| compound | space group | theory | remark | maximum zone-center phonon frequency (no LO-TO splitting) [cm-1] |
|---|---|---|---|---|
| CsCrSnS₄ | #4 | ML-r2SCAN+rVV10 | without LO-TO splitting | 378 |